Output of a DFT surrogate for real and hypothetical materials (not simulated directly):

ML-r²SCAN run on Ta-V-Ga compound Ta6V5Ga (Immm, orthorhombic) finished: colour CIELAB (L*) = 78
ML-r²SCAN + SOC run on gallium oxychloride (P41212, tetragonal) finished: r2SCAN gap with the coupling = 4.2 eV